Properties predicted by machine learning for real and hypothetical materials

## Pt3Rh8 [R-3, #148], (11-20) face
ML-DFT-r2SCAN results
electron work function: 4.88 eV

## SrGaGe2 [P-3m1, #164], (10-10) face
ML-RPBE results
C adsorption energy (RPBE): 3.73 eV

## RbMgPS4 [Pnma, #62], (100) face, from the bulk band edges
ML-r2SCAN+rVV10 results
valence band maximum below the vacuum level: 5.39 eV

## Mg14Cr7Cd7Ge2N29 [Pc, #7]
ML-DFT-r2SCAN results
estimated E_gap: 0.04 eV

## KCaBi [F-43m, #216], (110) face
ML-r2SCAN+rVV10 results
valence band maximum below the vacuum level: 3.47 eV

## Ca4Sb2O [I4/mmm], Te on Sb's site, in the growth that favours it most
ML-r2SCAN+rVV10 with HSE06 band edges results
remark: further charges may be stable
formation energy ΔEf with the Fermi level at the center of the bandgap: -0.35 eV

## Ir (iridium) [Fm-3m, #225], dilute Zr solute
ML-DFT-r2SCAN results
heat of solution ΔH_sol from the pure element: -2.32 eV

## 4H-SiC covered by Tm0.9Ta0.1O1.6
ML-r2SCAN with hybrid band edges results
remark: a learned potential made the glass; this method failed a lab check; 4f levels left out
conduction band offset (CBO, Tm0.9Ta0.1O1.6 minus 4H-SiC): 0.21 eV